Estimates, from a fitted model

Columns: ML-estimated Youngs modulus [GPa]; ML-estimated thermal conductivity k [W/(m K)]; ML-estimated shear modulus [GPa]; ML-estimated melting point [K]
Ti2V3C4O, 393, 21.0, 163, 2600
W0.92Ce0.08Se2, 81, 11.7, 33.1, 1600
Lu0.5Ta0.5B2, 497, 58, 221, 3000
RbPCS (space group Pnma, no. 62), 15.5, 1.49, 6.2, 580
Ta0.54Fe0.3Al0.1568Hg0.0032 (space group R-3m), 251, 7.9, 93, 1900
CaAlS, 83, 16.9, 33.6, 1700
Ti0.52Ni0.13Ta0.11V0.24C, 411, 14.7, 171, 2500
Hf0.47Ti0.53, 121, 20.9, 46.3, 1900
Hf3Al0.87Si1.13, 211, 13.4, 85, 2200
Ag5Bi2, 56, 27.8, 19.0, 820
LaCo2PC, 184, 6.8, 71, 1600
Cu6P, 129, 37.3, 46.4, 1100
Nd2Ta, 59, 8.5, 21.9, 1400
SrCdSi, 80, 2.11, 34.1, 1300
TiPdO3, 172, 7.1, 64, 1600
Eu3Mn(CO)3, 91, 3.03, 36.3, 1500